Rough figures, taken from calculations and perturbed at random

With approximate DFT-HSE06, we obtain for a carbon vacancy next to substitutional beryllium (v_C–Be_C) in diamond (C) a (1-/2-) level relative to the valence band maximum of 1.97 eV.

With approximate DFT-HSE06, we obtain for antisite silicon on the nitrogen sublattice next to a germanium substitutional on silicon (Si_N–Ge_Si) in β-Si3N4 (remark: some electrons of Ge_Si–Si_N(-3) may be the host's own; Ge_Si–Si_N can rearrange into a lower defect) a (1-/3-) level relative to the valence band maximum of 5.32 eV.

Calculations on a missing zirconium atom next to a missing oxygen atom (v_Zr–v_O) in ordered Hf0.5Zr0.5O2 in Pc (ordered alloy structure) with approximate DFT-HSE06 (remark: the host may rearrange around v_O–v_Zr(0)) yield a (0/2-) level relative to the valence band maximum of 1.65 eV.

Calculations on a carbon substitutional on oxygen next to an arsenic substitutional on silicon (C_O–As_Si) in α-quartz SiO2 in P3_221 with approximate DFT-HSE06 (remark: As_Si–C_O(+1) can rearrange into a lower defect; As_Si–C_O can rearrange into a lower defect; the host may rearrange around As_Si–C_O(+2)) yield a (2+/1+) level relative to the valence band maximum of 1.22 eV.

Calculations on oxygen in an interstitial position next to a germanium substitutional on silicon (O_i–Ge_Si) in 4H-SiC with approximate DFT-HSE06 yield a (1+/0) level relative to the valence band maximum of 0.1 eV.

With approximate DFT-HSE06, we obtain for antisite gallium on the arsenic sublattice next to antisite gallium on the arsenic sublattice (Ga_As–Ga_As) in zinc blende GaAs a (0/1-) level relative to the valence band maximum of 0.62 eV.

With approximate DFT-HSE06, we obtain for C on O's site next to Ta on Zr's site in monoclinic ZrO2 in P21/c (remark: at or just beyond a band edge in HSE06) a (1-/2-) level relative to the valence band maximum of 5.25 eV.

With approximate DFT-HSE06, we obtain for a missing aluminum atom next to a calcium substitutional on aluminum (v_Al–Ca_Al) in α-Al2O3 (remark: Ca_Al–v_Al(+1) can rearrange into a lower defect; a lower state of Ca_Al–v_Al(+1) may be missing; Ca_Al–v_Al(0) can rearrange into a lower defect; Ca_Al–v_Al can rearrange into a lower defect) a (1+/0) level relative to the valence band maximum of 1.25 eV.

With approximate DFT-HSE06, we obtain for a missing sulfur atom (v_S) in 2H-MoS2 a (1-/2-) level relative to the valence band maximum of 1.27 eV.

With approximate DFT-HSE06, we obtain for a missing nitrogen atom next to a fluorine substitutional on oxygen (v_N–F_O) in sinoite (Si2N2O) (remark: F_O–v_N can rearrange into a lower defect) a (1-/2-) level relative to the valence band maximum of 4.81 eV.

With approximate DFT-HSE06, we obtain for S on N's site next to Sc on Al's site in wurtzite AlN in P63mc a (1+/0) level relative to the valence band maximum of 4.66 eV.

With approximate DFT-HSE06, we obtain for a zirconium substitutional on hafnium next to a magnesium substitutional on hafnium (Zr_Hf–Mg_Hf) in o-HfO2 in Pca2_1 (remark: the host may rearrange around Mg_Hf–Zr_Hf(+1)) a (1+/0) level relative to the valence band maximum of 0.77 eV.

Calculations on a missing gallium atom next to a magnesium substitutional on gallium (v_Ga–Mg_Ga) in beta-Ga2O3 in C2/m with approximate DFT-HSE06 (remark: Mg_Ga–v_Ga(-3) may not be converged; Mg_Ga–v_Ga can rearrange into a lower defect) yield a (2-/3-) level relative to the valence band maximum of 1.77 eV.

Calculations on a magnesium substitutional on boron next to antisite boron on the nitrogen sublattice (Mg_B–B_N) in h-BN with approximate DFT-HSE06 yield a (1+/0) level relative to the valence band maximum of 2.44 eV.

Calculations on a tin substitutional on gallium next to a nitrogen substitutional on oxygen (Sn_Ga–N_O) in Ga1 In1 O4 Zn1 in P2/m (ordered alloy structure) with approximate DFT-HSE06 yield a (1+/0) level relative to the valence band maximum of 0.96 eV.